Values estimated by a neural network for possibly hypothetical materials (not first-principles results).

* Sr5Ge2N6 (C2/c): ML-DFT (r2SCAN) electron Frohlich coupling 1.59
* CsMn2(BO3)Br2 (R32): ML-DFT (r2SCAN) electron Frohlich coupling 3.31
* MnAuF9 (P-3): ML-DFT (r2SCAN) electron Frohlich coupling 4.9
* TaNbAg6Se7S (P21): ML-DFT (r2SCAN) electron Frohlich coupling 0.39
* zinc beryllium selenide (ZnBeSe2) (I-42d): ML-DFT (r2SCAN) electron Frohlich coupling 0.48
* KSrNbVO6 (Fddd): ML-DFT (r2SCAN) electron Frohlich coupling 1.84
* HfCeSi2O8 (Pnma): ML-DFT (r2SCAN) electron Frohlich coupling 14.1
* potassium magnesium bromide (K2MgBr4) (Pbam): ML-DFT (r2SCAN) electron Frohlich coupling 2.93
* Ba2CaBi3P3O15 (P21/c): ML-DFT (r2SCAN) electron Frohlich coupling 4.7
* SrPt4P6 (C2/c): ML-DFT (r2SCAN) electron Frohlich coupling 0.173
* SnGe2O6 (C2/c): ML-DFT (r2SCAN) electron Frohlich coupling 1.64
* barium calcium arsenide (BaCaAs2) (P-62m): ML-r2SCAN+rVV10 and r2SCAN electron Frohlich coupling 0.76
* K2GeAs2S6 (P-3): ML-r2SCAN+rVV10 and r2SCAN electron Frohlich coupling 1.65
* cadmium mercury bromide (CdHg2Br6) (Ibam): ML-r2SCAN+rVV10 and r2SCAN electron Frohlich coupling 2.47
* copper magnesium fluoride (Cu2MgF6) (Pnnm): ML-DFT (r2SCAN) electron Frohlich coupling 11.4
* Sr2Ga2As2O9 (R32): ML-DFT (r2SCAN) electron Frohlich coupling 4.4
* beryllium gallium silver telluride (BeGa3Ag3Te7) (P-1): ML-DFT (r2SCAN) electron Frohlich coupling 0.187
* barium zinc oxide (Ba2ZnO3) (Pm): ML-DFT (r2SCAN) electron Frohlich coupling 2.40
* YPO4 (I41/amd): ML-DFT (r2SCAN) electron Frohlich coupling 4.0
* calcium aluminum oxide (Ca3Al2O6) (R3c): ML-DFT (r2SCAN) electron Frohlich coupling 2.65
* francium fluoride (FrF) (Fm-3m): ML-DFT (r2SCAN) electron Frohlich coupling 4.1
* LiGaSe2 (I-42d): ML-r2SCAN+rVV10 and r2SCAN electron Frohlich coupling 0.59
* CsRbSBr6 (I-4c2): ML-r2SCAN+rVV10 and r2SCAN electron Frohlich coupling 3.27
* copper strontium oxide (CuSrO2) (R-3m): ML-DFT (r2SCAN) electron Frohlich coupling 4.3